These calculated values have been blurred a little, so none is exact.

Our approximate HSE06 with spin–orbit coupling estimate of the valence band offset (Zn0.5625Cd0.4375S0.375Se0.625 relative to Hg0.4375Zn0.5625S0.3125Se0.625Te0.0625) for the interface of Zn0.5625Cd0.4375S0.375Se0.625 with Hg0.4375Zn0.5625S0.3125Se0.625Te0.0625, pseudomorphic on InP(110) is about -0.32 eV.
With the approximate r2SCAN functional, the vacancy formation energy for Rh-vacancy-assisted migration of Rh-site Sn in Rh works out to about 1.57 eV.
For Sb incorporated on Ge or Si sites at the boundary between the Si0.75Ge0.25 layer and the underlying Si(001) (incorporated dose: 1.69x10^14 at/cm2) (remark: the alloy is an ordered stand-in), the approximate HSE06 dopant segregation energy (interface minus Si bulk) is about -0.03 eV.
Note on the interface of Ba0.5Sr0.5TiO3 with BiAl0.75Y0.25O3, pseudomorphic on KTaO3(001): valence band offset (Ba0.5Sr0.5TiO3 relative to BiAl0.75Y0.25O3) with approximate dielectric-dependent hybrid with spin–orbit coupling is about -0.55 eV.
Within the approximate HSE06 approximation, the migration barrier for 3D percolation for C-vacancy-assisted migration of C-site N in 3C-SiC (q = +2, unpaired electrons: 1) takes the value about 4.46 eV.
With approximate HSE06, the E(interstitial in Si interior) − E(main interface site) for Br_i at the Si0.75Ge0.25/Si(001) heterointerface (incorporated dose: 1.69x10^14 at/cm2) (remark: the alloy is an ordered stand-in) is about 0.11 eV.
The segregation energy per defect for the Σ5(210) GB of Ir with the loose-site Ir atom replaced by Cl, according to approximate LDA (Quantum ESPRESSO, on a learned potential's structure), is -2.12 eV.
Density functional theory with approximate r²SCAN+rVV10 with HSE06 band edges puts the φ_Bp for the MoB2 (10-14) [R-3m]/AgBr (100) [Fm-3m] interface (remark: this method failed a lab check: a barrier's change between two metals on one substrate) at about 1.64 eV.
The approximate HSE06 number for the metastable (0/+) level's depth below the conduction band minimum of the O–O complex (ON–ON) in c-BN is about 2.0 eV.
Next is Co hopping between interstitial positions in ordered crystalline InGaZnO4 (q = +2, unpaired electrons: 3), where approximate HSE06 puts the barrier to migration in the [0 1 0] direction at 0.10 eV.
If you need the work of separation for Al (111) [Fm-3m] grown on TaSi2 (0001) [P6_422], approximate r²SCAN+rVV10 gives 3.8 J m-2.
For the vacancy–O complex (VAs–OAs) in Al1 As1 (remark: the host may rearrange around O_As–v_As(+1); O_As–v_As can rearrange into a lower defect), we find the approximate r2SCAN association energy (O_As⁺ + V_As⁰ → (O_As–V_As)⁺, positive means attraction) to be 1.0 eV.
Here the conduction band offset (Al0.0625Ga0.9375As relative to In0.5625Ga0.4375P) for the interface of InGaP (56.25% In) with AlGaAs (6.25% Al), pseudomorphic on In0.5625Ga0.4375P(001) is given by approximate HSE06 with spin–orbit coupling as about -0.18 eV.
